Estimated by a model fitted to DFT

{"formula": "tetragonal Cu2HgGeS4(001)/body-centered cubic Ag3PO4(100)", "xc": "ML-r2SCAN+rVV10", "separation work [J/m^2]": 0.68}
{"formula": "hexagonal CdSe(0001)A/orthorhombic CsS(010)", "xc": "ML-r2SCAN+rVV10", "separation work [J/m^2]": 0.38}
{"formula": "B2 HoHg(100)/cubic MnSe(100)", "xc": "ML-r2SCAN+rVV10", "remark": "this method failed a lab check: work of separation", "separation work [J/m^2]": 2.17}
{"formula": "bct In(101)/hexagonal Mg(0001)", "xc": "ML-r2SCAN+rVV10", "separation work [J/m^2]": 1.13}
{"formula": "trigonal SrMg2Sb2(0001)/orthorhombic SrHfO3(010)", "xc": "ML-r2SCAN+rVV10", "separation work [J/m^2]": 1.25}
{"formula": "I4/mmm Ca4Bi2O(001) on Pnma SrCaSi(100)", "xc": "ML-r2SCAN+rVV10", "separation work [J/m^2]": 0.86}
{"formula": "orthorhombic FeB(110)/cubic MgRh2O4(110)", "xc": "ML-r2SCAN+rVV10", "remark": "this method failed a lab check: work of separation", "separation work [J/m^2]": 3.23}
{"formula": "Cmcm HfGe2(010) on C2/c BiVO4(010)", "xc": "ML-r2SCAN+rVV10", "remark": "this method failed a lab check: work of separation", "separation work [J/m^2]": 2.11}
{"formula": "P42/mnm CrO2(100) on I41/amd Mo2N(001)", "xc": "ML-r2SCAN+rVV10", "separation work [J/m^2]": 2.92}
{"formula": "β-Ta2N(11-2-1)/body-centered cubic Ta(110)", "xc": "ML-r2SCAN+rVV10", "separation work [J/m^2]": 4.59}
{"formula": "hexagonal close-packed Os(0001)/rhombohedral RbTbSe2(10-14)", "xc": "ML-r2SCAN+rVV10", "remark": "this method failed a lab check: work of separation", "separation work [J/m^2]": 1.33}
{"formula": "CrB-type TaB(010)/cubic SrTl(110)", "xc": "ML-r2SCAN+rVV10", "separation work [J/m^2]": 2.58}
{"formula": "rhombohedral As(0001)/cubic ZrN(100)", "xc": "ML-r2SCAN+rVV10", "separation work [J/m^2]": 1.25}
{"formula": "hexagonal close-packed Lu(10-11)/hexagonal TaSi2(10-10)", "xc": "ML-r2SCAN+rVV10", "separation work [J/m^2]": 3.59}
{"formula": "KTaO3(110) (cubic perovskite type) with an Al3Sc(111) overlayer", "xc": "ML-r2SCAN+rVV10", "remark": "this method failed a lab check: a work of adhesion's change between two substrates", "ideal work of separation (W_sep) [J/m^2]": 1.18}
{"formula": "Al-terminated Ti2AlN(0001) (211 MAX type) with a Tl(0001) overlayer", "xc": "ML-r2SCAN+rVV10", "remark": "this method has passed no lab check, and failed one on pairs that react", "ideal work of separation (W_sep) [J/m^2]": 1.19}
{"formula": "hexagonal YB2(10-11)/orthorhombic LiC(011)", "xc": "ML-r2SCAN+rVV10", "remark": "this method failed a lab check: work of separation", "separation work [J/m^2]": 1.01}
{"formula": "cubic LaSb(100)/face-centered cubic Al(100)", "xc": "ML-r2SCAN+rVV10", "separation work [J/m^2]": 1.12}
{"formula": "P2/c ScNbO4(110) on I4/mmm Ba2HfS4(001)", "xc": "ML-r2SCAN+rVV10", "separation work [J/m^2]": 0.74}
{"formula": "R-3m KLaTe2(10-14) on Fmmm Cs2P3(001)", "xc": "ML-r2SCAN+rVV10", "separation work [J/m^2]": 0.19}
{"formula": "rhombohedral La4Ti3O12(0001)/monoclinic BiVO4(11-1)", "xc": "ML-r2SCAN+rVV10", "separation work [J/m^2]": 0.9}
{"formula": "I4/mmm TaNi2(001) on F-43m CuBr(110)", "xc": "ML-r2SCAN+rVV10", "remark": "this method failed a lab check: work of separation", "separation work [J/m^2]": 1.91}
{"formula": "hexagonal C(0001)/orthorhombic LaGaO3(110)", "xc": "ML-r2SCAN+rVV10", "remark": "this method failed a lab check: work of separation", "separation work [J/m^2]": 0.35}
{"formula": "rhombohedral Ni3S2(10-11)/tetragonal HfH2(101)", "xc": "ML-r2SCAN+rVV10", "separation work [J/m^2]": 1.95}